## triclinic C14H22Ni8O12 (#2)
ML-r2SCAN+rVV10 results
formation energy: -0.5 eV per atom

## rhombohedral RbTmS2(10-14) on tetragonal BaTiO3(100)
ML-r2SCAN+rVV10 with HSE06 band edges results
remark: 4f levels left out
valence offset (film less substrate): 1.8 eV

## trigonal CaEu(OH)2Cl2 (#156)
ML-r2SCAN results
electron effective mass: 0.4 electron masses

## amorphous Si48Y28B24 oxynitride with 50% N
ML-r2SCAN results
remark: a learned potential made the glass
static dielectric constant: 10

## Rh2CoIr9 (P4/mmm)
ML-HSE06 results
estimated band gap: 0.0 eV

## monoclinic C8H12N2O6 (#4)
ML-r2SCAN+rVV10 results
formation energy: -0.5 eV per atom

## monoclinic BaWO4 (#13)
ML-r2SCAN+U results
remark: without LO-TO splitting
highest zone-center phonon: 908 cm⁻¹

## orthorhombic HfSi(001) on cubic ZnGa2O4(110)
ML-r2SCAN+rVV10 with HSE06 band edges results
remark: this method failed a lab check
electron barrier: 0.6 eV

## Y2RuPt3Si4 (P21)
ML-r2SCAN results
plasma frequency: 3.4 eV

## rhombohedral Sr3Nb2CN6 (#167)
ML-r2SCAN results
estimated band gap: 1.6 eV

## rhombohedral BeZn20Ga3Rh24 (#160)
ML-r2SCAN results
shear modulus: 86 GPa

## Ba2GaGeN (P21/m), O on N's site
ML-r2SCAN+rVV10 with HSE06 band edges results
remark: further charges may be stable
transition level above valence band (+1/0): 0.3 eV